ML estimates for possibly hypothetical materials (not simulated directly):

Q: What does ML-r2SCAN+rVV10 give for O3PbSn (Pnma, No. 62) (at a temperature of 300 K)?
A: The isotopically pure lattice thermal conductivity is 2.53 W/(m K).

Q: What does ML-r2SCAN+rVV10 give for Sr3In2Cu3BiTe9 (P-1) (at 300 K)?
A: The isotopically pure lattice thermal conductivity is 0.66 W/(m K).

Q: What does ML-r2SCAN meta-GGA give for CaFeRhS4 (Imma, No. 74) (temperature: 300)?
A: The mean lattice thermal conductivity with one isotope of each element at 300 K by the Boltzmann equation in r2SCAN is 4.0 W/(m K).

Q: What does ML-r2SCAN meta-GGA give for NaBeB3O6 (Pna21) (at 300 K)?
A: The isotopically pure lattice thermal conductivity is 2.05 W/(m K).